PbTl<sub>3</sub>MnRb<sub>3</sub>Br<sub>10</sub> (Fdd2); ML-r²SCAN+U+rVV10 (remark: without LO-TO splitting); highest phonon wavenumber at q = 0 (without LO–TO splitting) 173 1/cm
RuAl(110) bonded to BiOCl(001); ML-r²SCAN+rVV10 with HSE06 band edges; n-type Schottky barrier height -0.11 eV